According to ML-r2SCAN+rVV10 with HSE06 band edges, monolayer Bi2Te3 on Pd(111) (remark: this method failed a lab check) has an electron barrier of -0.4 eV.
According to ML-r2SCAN+rVV10 with HSE06 band edges, the ML MoSe2/Mg (0001) interface (remark: this method failed a lab check) has an electron barrier of 0.5 eV.
At the ML-r2SCAN+rVV10 with HSE06 band edges level, the ML MoS2/Ta (110) interface (remark: this method failed a lab check) shows an electron barrier of 0.9 eV.
At the ML-r2SCAN+rVV10 with HSE06 band edges level, the ML BiOI/TiTe2 interface (remark: this method failed a lab check) shows an electron barrier of 0.2 eV.
At the ML-r2SCAN+rVV10 with HSE06 band edges level, monolayer HfSe2 on PtTe2 (remark: this method failed a lab check) shows an electron barrier of 0.2 eV.
At the ML-r2SCAN+rVV10 with HSE06 band edges level, the ML MoS2/TaC (100) interface (remark: this method failed a lab check) shows an electron barrier of 0.2 eV.
At the ML-r2SCAN+rVV10 with HSE06 band edges level, the ML WSe2/Pt (110) interface (remark: this method failed a lab check) shows an electron barrier of 1.0 eV.
According to ML-r2SCAN+rVV10 with HSE06 band edges, monolayer MoSe2 on Hf(0001) (remark: this method failed a lab check) has an electron barrier of 0.8 eV.